Approximate values from a learned model for materials that may not exist (not first-principles results)

When Lu8Ti6O23 in P1 is calculated with ML-r²SCAN, the predicted E_gap is 0.49 eV.
We ran ML-r2SCANh on Ca₂Al₂Si₂Te in P3m1, No. 156 and found that its predicted E_gap is 0.49 eV.
When BeSiSb₂ in I4̄2d, No. 122 is calculated with ML-r²SCAN, the predicted E_gap is 0.67 eV.
We ran ML-r²SCAN on TiNi₄Mg₂ in I4/mmm, No. 139 and found that its predicted E_gap is 0.00 eV.